Properties predicted by machine learning for possibly hypothetical materials:

ML-r2SCAN+rVV10 run on amorphous Si61Y39 oxynitride with 35% N (remark: a learned potential made the glass) finished: E = 121 GPa
ML-r2SCAN+rVV10 run on amorphous C0.59H0.41 (density 2.065 g/cm³) (remark: a learned potential made the glass) finished: E = 195 GPa